Machine-learning estimates, not calculations

Formula	System	Method	Energy released by the reaction Nb_Hf(0) + Nb_Hf(+1) → Nb_Hf–Nb_Hf(+1) [eV]
monoclinic HfO2	Nb on Hf's site next to Nb on Hf's site	estimated HSE06	0.11